All results below come from a machine-learned surrogate that estimates what the named method would give; none is a calculation or measurement. Some random noise has been added.

System: a substitutional La atom complexed with an interstitial Na atom (La_Ge–Na_i) in diamond-cubic germanium; functional: estimated HSE06; binding energy of the complex for neutral pair from neutral constituents (positive if bound): 1.3 eV.
The estimated HSE06 functional places the binding energy (positive if they attract) (between neutral defects) for Pt on Si's site next to Sc on Si's site in zinc-blende SiGe (F-43m, an ordered alloy) at 0.46 eV.
Based on estimated HSE06, the binding energy Eb (neutral pair from neutral constituents, energy released on pairing) for the Sc–Sb complex (ScSi–SbGe) in zinc-blende Si0.5Ge0.5 (#216, an ordered alloy) is estimated at about 1.89 eV.
Q: What is the estimated HSE06 binding energy (positive if they attract) (between neutral defects) for a tellurium–titanium defect pair (Te<sub>Si</sub>–Ti<sub>i</sub>) in diamond cubic elemental silicon (No. 227)? A: 0.7 eV.
In estimated HSE06, the binding energy (neutral pair from neutral constituents, positive means attraction) associated with a sodium–zirconium defect pair (Na_{i}–Zr_{i}) in germanium is about 1.0 eV.
Note on a vacancy decorated with one C on adjacent substitutional sites in diamond cubic Si (Fd-3m) with interstitial Ni attached (remark: all defects neutral): binding energy of the added interstitial with estimated HSE06 is about 3.8 eV.
At the estimated HSE06 level, the pairing energy (neutral pair from neutral constituents, > 0 is attractive) for a complex of a bismuth atom occupying a germanium lattice site and a bromine atom occupying a germanium lattice site (Bi_{Ge}–Br_{Ge}) in zinc-blende SiGe (F-43m, no. 216, modeled as an ordered alloy) is 1.33 eV.
We consider interstitial Na next to interstitial Zr in diamond cubic Si (Fd-3m), for which the estimated HSE06 binding energy of the complex (neutral defects, positive = bound) is 1.1 eV.
Turning to a Zn–C defect pair (Zn_{i}–C_{Ge}) in zinc-blende Si0.5Ge0.5 (F-43m, no. 216, an ordered alloy), the estimated HSE06 E_b (neutral defects, positive = bound) amounts to about 1.0 eV.
The entry for a single Ga3BeV defect in diamond-cubic Ge (Fd-3m) (remark: all defects neutral) records the estimated HSE06 cumulative binding energy as about 2.7 eV.
